Calculated results with some random noise added

monoclinic HfO2 (P21/c), W on Hf's site next to a vacancy of O; approximate HSE06; transition level below conduction band (0/-1): 1.12 eV
quartz-type GeO<sub>2</sub>, F–vacancy defect pair (F<sub>O</sub>–V<sub>O</sub>); approximate HSE06 (remark: F_O–v_O(+3) may not be converged); transition level below conduction band (+3/+1): 3.64 eV
hafnon (HfSiO<sub>4</sub>), hafnium–oxygen divacancy (V<sub>Hf</sub>–V<sub>O</sub>); approximate HSE06 (remark: the host may rearrange around v_Hf–v_O(+3); v_Hf–v_O(+3) may not be converged; the host may rearrange around v_Hf–v_O(+2)); transition level below conduction band (+3/+2): 6.93 eV
B4 ZnO, N–vacancy defect pair (N<sub>O</sub>–V<sub>O</sub>); approximate HSE06; transition level below conduction band (+2/+1): 1.9 eV
α-Al<sub>2</sub>O<sub>3</sub>, Mg–vacancy defect pair (Mg<sub>Al</sub>–V<sub>Al</sub>); approximate HSE06 (remark: Mg_Al–v_Al(+1) can rearrange into a lower defect; the host may rearrange around Mg_Al–v_Al(+1); Mg_Al–v_Al(0) can rearrange into a lower defect; Mg_Al–v_Al can rearrange into a lower defect); transition level below conduction band (+1/0): 6.84 eV
tetragonal ZrSiO<sub>4</sub> (I4<sub>1</sub>/amd), Al–Al defect pair (Al<sub>Si</sub>–Al<sub>Si</sub>); approximate HSE06 (remark: Al_Si–Al_Si(+2) can rearrange into a lower defect; the host may rearrange around Al_Si–Al_Si(+2); the host may rearrange around Al_Si–Al_Si(+1)); transition level below conduction band (+2/+1): 6.67 eV
wurtzite BeO (P63mc), B on Be's site next to a vacancy of Be; approximate HSE06 (remark: some electrons of B_Be–v_Be(-5) may be the host's own; B_Be–v_Be(-5) may not be converged); transition level below conduction band (-3/-5): 0.23 eV
zinc-blende GaP (F-43m), Zn on Ga's site next to a vacancy of Ga; approximate HSE06 (remark: Zn_Ga–v_Ga(0) can rearrange into a lower defect; the host may rearrange around Zn_Ga–v_Ga(0); Zn_Ga–v_Ga(-1) can rearrange into a lower defect; the host may rearrange around Zn_Ga–v_Ga(-1); Zn_Ga–v_Ga can rearrange into a lower defect); transition level below conduction band (0/-1): 1.64 eV
hexagonal La2O3 (P-3m1), Ge on La's site next to Si on La's site; approximate HSE06 (remark: some electrons of Ge_La–Si_La(-4) may be the host's own; Ge_La–Si_La(-4) may not be converged; the host may rearrange around Ge_La–Si_La(-4)); transition level below conduction band (-2/-4): 0.05 eV
quartz (SiO<sub>2</sub>) (P3<sub>2</sub>21), C–F defect pair (C<sub>O</sub>–F<sub>O</sub>); approximate HSE06 (remark: the host may rearrange around C_O–F_O(+3); C_O–F_O(+3) may not be converged; C_O–F_O(+1) has rearranged away from the named sites); transition level below conduction band (+3/+1): 6.84 eV
wurtzite GaN, As–C defect pair (As<sub>N</sub>–C<sub>Ga</sub>); approximate HSE06 (remark: As_N–C_Ga(+5) may not be converged; As_N–C_Ga can rearrange into a lower defect); transition level below conduction band (+5/+3): 2.95 eV
cubic GaAs, Ga–Sn defect pair (Ga<sub>As</sub>–Sn<sub>Ga</sub>); approximate HSE06 (remark: Ga_As–Sn_Ga(+1) can rearrange into a lower defect; Ga_As–Sn_Ga(0) can rearrange into a lower defect); transition level below conduction band (+1/0): 1.69 eV